Estimated by a model fitted to DFT

{"compound": "P63/mmc Os(0001) on Pnma MoGe2(001)", "method": "surrogate r²SCAN+rVV10", "work of separation [J/m²]": 4.19}
{"compound": "Cs2GeF6 (111)/Ba4Ta2O9 (0001)", "method": "surrogate r²SCAN+rVV10", "work of separation [J/m²]": 0.39}
{"compound": "Rb2HgO2 (110)/KInTe2 (100)", "method": "surrogate r²SCAN+rVV10", "work of separation [J/m²]": 0.24}
{"compound": "Y2BiO2 (001)/MgO (100)", "method": "surrogate r²SCAN+rVV10", "remark": "this method failed a lab check: work of separation", "work of separation [J/m²]": 0.47}
{"compound": "Fe3Al2Si4 (010)/trigonal GeO2 (01-11)", "method": "surrogate r²SCAN+rVV10", "remark": "this method failed a lab check: work of separation", "work of separation [J/m²]": 2.7}
{"compound": "P63/mmc Mg(0001) on Pm-3m TiIr3(111)", "method": "surrogate r²SCAN+rVV10", "work of separation [J/m²]": 3.15}
{"compound": "TiB2 (10-12)/Na2PtO2 (010)", "method": "surrogate r²SCAN+rVV10", "remark": "this method failed a lab check: work of separation", "work of separation [J/m²]": 1.9}
{"compound": "Pa-3 PdAs2(100) on R-3m NiCl2(0001)", "method": "surrogate r²SCAN+rVV10", "remark": "this method failed a lab check: work of separation", "work of separation [J/m²]": 0.25}
{"compound": "Pt6Si5 (001)/AuZn (110)", "method": "surrogate r²SCAN+rVV10", "work of separation [J/m²]": 2.63}
{"compound": "Hf2Si (211)/cubic GaN (110)", "method": "surrogate r²SCAN+rVV10", "remark": "this method failed a lab check: work of separation", "work of separation [J/m²]": 2.82}
{"compound": "Ga (111)/K3Sb (10-10)", "method": "surrogate r²SCAN+rVV10", "remark": "this method failed a lab check: work of separation", "work of separation [J/m²]": 0.83}
{"compound": "NiGe (001)/IrF3 (01-12)", "method": "surrogate r²SCAN+rVV10", "remark": "this method failed a lab check: work of separation", "work of separation [J/m²]": 2.26}
{"compound": "ZrTe (11-20)/NiGe (101)", "method": "surrogate r²SCAN+rVV10", "work of separation [J/m²]": 2.24}
{"compound": "AlTi4N3 (0001)/YGa2 (10-11)", "method": "surrogate r²SCAN+rVV10", "work of separation [J/m²]": 3.34}
{"compound": "Re (0001) in contact with Ni2B (112)", "method": "surrogate r²SCAN+rVV10", "remark": "this method has passed no lab check, and failed one on pairs that react", "work of separation [J/m²]": 4.99}
{"compound": "CoSn2 (110)/Cs2S (001)", "method": "surrogate r²SCAN+rVV10", "remark": "this method failed a lab check: work of separation", "work of separation [J/m²]": 0.78}
{"compound": "KI (100)/monoclinic BiVO4 (010)", "method": "surrogate r²SCAN+rVV10", "work of separation [J/m²]": 0.54}
{"compound": "I41/amd WB(001) on P63/mmc AuSn(10-10)", "method": "surrogate r²SCAN+rVV10", "work of separation [J/m²]": 1.79}
{"compound": "cubic NbN (100)/NaYS2 (10-14)", "method": "surrogate r²SCAN+rVV10", "remark": "this method failed a lab check: work of separation", "work of separation [J/m²]": 0.83}
{"compound": "TaB (111)/Hf3Te2 (001)", "method": "surrogate r²SCAN+rVV10", "work of separation [J/m²]": 1.06}
{"compound": "CoSi2 (110)/RuAl (110)", "method": "surrogate r²SCAN+rVV10", "work of separation [J/m²]": 4.46}
{"compound": "P6/mmm YB2(10-11) on P-421m AgYTe2(001)", "method": "surrogate r²SCAN+rVV10", "remark": "this method failed a lab check: work of separation", "work of separation [J/m²]": 1.44}
{"compound": "LiO (10-10)/CuAlS2 (101)", "method": "surrogate r²SCAN+rVV10", "work of separation [J/m²]": 0.31}
{"compound": "NbIr3 (100)/V2GaC (0001)", "method": "surrogate r²SCAN+rVV10", "work of separation [J/m²]": 6.22}